We used a machine-learned model to estimate what the named method would give for every value below; these are not calculations or measurements. Some random noise has been added.

We consider the Ni3Ge/SiGe(001) heterointerface hosting a substitutional Bi atom (remark: an idealized interface), for which the ML-r2SCAN segregation energy (best interface site versus semiconductor bulk, negative values favour pile-up) is -1.12 eV.
The table lists the ML-HSE06 defect-pair binding energy (all species neutral, positive for attraction) for a single N atom replacing P adjacent to Te on the P sublattice in zinc-blende InP as 0.6 eV.
Estimated binding energy (neutral pair relative to its separate neutral parts, positive if bound) for one S atom in an interstitial position as a nearest neighbour of Mg at a site normally held by Ge in rutile GeO2 (ML-HSE06): 3.5 eV.
We consider the defect formed when a vacancy captures an interstitial Ru atom in Si, for which the ML-HSE06 neutral-state binding energy is 3.6 eV.
Q: What is the ML-HSE06 binding energy (neutral pair relative to its separate neutral parts, positive if bound) for a single Zr interstitial in the first coordination shell of Al on the Ge sublattice in germanium? A: about 1.5 eV.
Checked the ML-HSE06 neutral binding energy (referenced to the two isolated neutral defects, positive if pairing is favoured) for the 1NN complex of the Ta interstitial with interstitial N in GaP (F-43m) and got about 3.0 eV.
The entry for a defect pair in germanium with interstitial Cr next to interstitial Mo records the ML-HSE06 pairing energy (isolated neutral defects minus neutral pair, positive if bound) as 1.8 eV.
We report the ML-HSE06 defect-defect binding energy for SiGe, ordered as zinc blende (the real alloy is random) containing one Bi atom in place of a host Si atom and one B atom in an interstitial position as nearest neighbours (remark: all defects neutral) as about 0.7 eV.
With the ML-HSE06 functional, the binding energy (drop in energy from two distant neutral defects to one neutral pair) for Co on the W sublattice as a nearest neighbour of one Hf atom adsorbed on the sheet in monolayer WSe2 works out to 3.71 eV.
Density functional theory with ML-r2SCAN+rVV10 puts the relaxed adhesion energy (work per area to split the interface, minimized over which surface keeps the impurity) for NiAl(110) on rutile-type MgF2(100) with 8.6e14 atoms/cm² of S trapped beneath the film (remark: this method failed a lab check: a work of adhesion's change between two substrates) at 0.4 J/m².
The value we adopt for the ML-r2SCAN segregation energy (dopant energy at the best interface site minus that inside the semiconductor) of the Ru_i defect at the interface that SiGe(001) forms with Ru2Si (remark: an idealized interface) is -2.0 eV.
Note that the ML-r2SCAN best-site segregation energy (interface minus semiconductor interior) for B on a host lattice site at the plane of contact between amorphous Sc0.9Al0.1O1.5 and Si(001) (remark: an idealized interface; a learned potential made the glass) is -0.51 eV.
Turning to the CuAu(101)/rhombohedral oxyfluoride-type YOF(0001) interface after the addition of 4.8 B atoms per square nanometre (remark: this method failed a lab check: a work of adhesion's change between two substrates), the ML-r2SCAN+rVV10 interfacial work of separation amounts to 0.74 J/m².
